Formula; Space group; System; Theory; Remark; Result
Hf (0001)/tugarinovite-type WO₂ (100) interface; -; -; ML-r²SCAN+rVV10; this method failed a lab check; work of separation 3.49 J m⁻²
VMn5Al4; P4/mmm; -; ML-r2SCAN; -; modulus of rigidity (G) 70 GPa
Cu₇O₃; Pmmn; -; ML-r2SCAN; -; predicted energy gap 0.00 eV
Y₂Nb₁₅C₅N₉(101̄0) slab; P6₃/mcm; -; ML-r2SCAN; -; workfunction 3.58 eV
C₁₀H₂₀I₂N₂O₂Si₂; P2₁/c; -; ML-r²SCAN+rVV10; -; hole mass 5.6 m_e
amorphous Ge13Se63Te16S8; -; -; ML-r²SCAN with HSE06's shift; "a learned potential made the glass; this method failed a lab check"; predicted Tauc optical gap 1.31 eV
LaNiGa₂Al; I4̄m2; -; ML-r2SCAN; -; predicted energy gap 0.00 eV
ZrSiTe contact to monolayer BiOCl; -; -; ML-r²SCAN+rVV10 with HSE06 band edges; this method failed a lab check; electron barrier height 0.21 eV
SrMgZnN₂; P1̄; Li substitutional on Mg; an ML model of the study of a defect (r²SCAN, against HSE06's band edges, with one trapped carrier's self-interaction removed); further charges may be stable; mid-gap defect formation energy in the most favourable chemical-potential limit 0.68 eV
NaGaSn; P3̄1m; -; ML-r²SCAN+rVV10; -; modulus of rigidity (G) 19.7 GPa
HgIn₂F₁₂; P1̄; -; ML-r²SCAN+rVV10; -; compression modulus 22.6 GPa
ReRuB4; P-6m2; -; ML-r2SCAN; -; compression modulus 328 GPa
SiB₃ (100)/SrTiO₃ (110); -; -; ML-r²SCAN+rVV10; this method failed a lab check; work of separation 2.31 J m⁻²
Pd(001) on Y2SiO5(001) (X2 oxyorthosilicate structure); -; -; ML-r²SCAN+rVV10 with HSE06 band edges; -; electron barrier height 3.92 eV
SiO₂/HfO₂ (amorphous, oxide dipole layer with Lu/Ca = 75/25); -; -; ML-r2SCAN; "a learned potential made the glass; this method failed a lab check; the HfO2 is largely crystalline"; threshold voltage shift -0.420 V
BiScO₃/Ba₀.₅Sr₀.₅Sn₀.₇₅Ge₀.₂₅O₃ grown on LaScO₃(001); -; -; an ML model of a dielectric-dependent hybrid with spin–orbit coupling; this method failed a lab check; barrier height for electrons going from the first layer to the second layer -1.51 eV